# Estimates from a network trained on simulations for materials that may not exist (not calculations)

ML-r2SCAN+rVV10 predicts that a film of CaB2O4(101) on cubic PbTiO3(100), lattice match 3 (remark: this method failed a lab check) has a work of separation of 1.0 J/m². ML-r2SCAN predicts that Sc4Ge3O12 (I2_13) has a hole mass of 9 m_e. ML-r2SCAN+rVV10 gives amorphous In58Si24W18 oxide (remark: a learned potential made the glass) a Young's modulus of 80 GPa. ML-HSE06 predicts that Al4Rb4Si3O14 (Cmc2_1) has an estimated band gap of 5.9 eV. ML-r2SCAN+rVV10 gives a stack of two NbTe2Br2 monolayers (remark: this method failed a lab check) a work of separation of 0.24 J/m². ML-r2SCAN+rVV10 with HSE06 band edges predicts that Al3Sc(111) on top of rock salt-structured CaO(001) has an electron barrier of 1.8 eV. ML-r2SCAN predicts that RhOF (P2_1) has a hole mass of 3.0 m_e. ML-r2SCAN+rVV10 gives a film of ScAl3C3(10-10) on BAs(111)B (remark: this method failed a lab check) a work of separation of 1.9 J/m². ML-r2SCAN gives the chromium tungsten oxide Cr3W2O15 (I-4) (remark: without LO-TO splitting) a highest zone-center phonon of 1109 cm⁻¹. ML-r2SCAN+rVV10 with HSE06 band edges predicts that the Cr(100)/monolayer MoS2 junction (remark: this method failed a lab check) has an electron barrier of 1.0 eV. ML-r2SCAN predicts that the (11-22) surface of Ti5BSb3 (P6_3/mcm) has an adsorption energy of O by r2SCAN of -2.9 eV. ML-HSE06 predicts that C28H28Cl2Cd2N4O10 (P-1) has an estimated band gap of 4.0 eV.